Approximate values from a learned model:

ZnCu2Pt (I-4m2) by ML-r2SCAN -> B/G 2.9
Fe2Co3Te3O16 (Cm) by ML-r²SCAN+U -> B/G 1.9
Ca5Zn2O (Cmc21) by ML-r2SCAN -> B/G 2.2
Ba2Cu2Al (C2/c) by ML-r2SCAN -> B/G 2.4
lanthanum niobate (LaNbO4) (I41/amd) by ML-r2SCAN -> B/G 3.8
NiCu3Au4 (P4/mmm) by ML-r2SCAN -> B/G 4.8
BaMn2Ti3(PO4)6 (P1) by ML-r²SCAN+U -> B/G 1.9
Mg4RhPt (C2/m) by ML-r2SCAN -> B/G 1.8